Read every value below as a machine-learned estimate of what the stated method would give, not as a calculation or measurement. Some random noise has been added.

What does ML-estimated r²SCAN+rVV10 give for the interfacial work of separation of Pd₂Si (112̄1) covered first with N impurities at 2.8e14 cm⁻² and then with Cu (001) (remark: this method has passed no lab check, and failed one on pairs that react)? 2.4 J m-2.
Our ML-estimated HSE06 estimate of the complex binding energy (neutral pair from neutral constituents, energy cost of separating the pair) for a defect pair of interstitial N and an Al-for-Ge substitution (N_i–Al_Ge) in zincblende SiGe (ordered arrangement of the alloy atoms) is 1.58 eV.
The short answer is that the ML-estimated HSE06 interstitial detachment energy (cost of moving the added interstitial far from the cluster, all species neutral) for a single Al interstitial bound to a single Ga3V defect in diamond-cubic Ge is 4.09 eV.
Turning to Ti on Ga's site next to interstitial Nb in β-Ga2O3 (C2/m), the ML-estimated HSE06 association energy (energy released on pairing) for neutral defects amounts to 0.1 eV.
If ML-estimated r²SCAN+rVV10 is used for Sn (100) in contact with CoSi₂ (110) across an interface containing H at a dose of 1.0e15 cm^-2 (remark: this method has passed no lab check, and failed one on pairs that react), the resulting film-substrate work of separation (including relaxation, with the impurity remaining on the surface where it is more stable) is 0.70 J m-2.
Going by ML-estimated HSE06, the pairing energy (positive if bound) for neutral defects for Sb on Be's site next to interstitial S in wurtzite BeO (P63mc) should be 5.1 eV.
The interface segregation energy (referenced to the dopant inside the semiconductor, negative if the best interface site attracts it) that ML-estimated r²SCAN assigns to interstitial Mn at the plane of contact between a-ZrO₁.₇₁N₀.₁₉ and SiGe₃ (001) (remark: an idealized interface; a learned potential made the glass) is about -1.32 eV.
In ML-estimated r²SCAN+rVV10, the relaxed adhesion energy (work per area to split the interface, minimized over which surface keeps the impurity) associated with the interface between NiAl (110) and ZrC (001) containing a sheet density of 9.0e14 Zr atoms per cm² (remark: this method has passed no lab check, and failed one on pairs that react) is 3.2 J m-2.
ML-estimated r²SCAN | Sn at a site normally held by Ge at the buried interface of Ta-covered Ge (100) (remark: an idealized interface) | segregation energy per atom (most stable interface position minus a position inside the semiconductor) | about -0.1 eV
The binding energy (positive if they attract) (between neutral defects) obtained with ML-estimated HSE06 for interstitial Au next to interstitial Pd in ZnTe (F-43m) is 1.5 eV.
Evaluating the neutral-pair binding energy for vanadium at a site normally held by W and a single Li atom replacing W in adjacent positions in the ML WS₂ lattice with ML-estimated HSE06 gives 0.50 eV.
System: a vacancy of O next to Sn on Si's site in α-quartz SiO2 (P3221); functional: ML-estimated HSE06; E_bind (neutral defects, energy released on pairing): 1.85 eV.
As for the Ta (110)/AlF₃ (101̄0) interface after the addition of P at a dose of 5.0e14 cm^-2 (remark: this method failed a lab check: a work of adhesion's change between two substrates), the work of adhesion (energy per area to part the interface into relaxed surfaces, leaving the impurity where the energy is lower) with ML-estimated r²SCAN+rVV10 comes out at 0.4 J m-2.
Estimated association energy (> 0 is attractive) for neutral pair from neutral constituents for the complex formed by Fe substituting for Ge and a Si-site vacancy in zinc-blende SiGe (modeled as an ordered alloy) (ML-estimated HSE06): 1.8 eV.
Next is Ni on In's site next to Sb on O's site in bixbyite In2O3 (Ia-3), where ML-estimated HSE06 puts the binding energy for neutral defects (positive = bound) at about 1.76 eV.
